Within ML-r2SCAN+rVV10, CsNaCeBr6 (P-31c) is found to have a hole mass of 14.0 m_e. Within ML-r2SCAN+rVV10, Re2Ge2SI8 (R-3m) is found to have a hole mass of 2.69 m_e.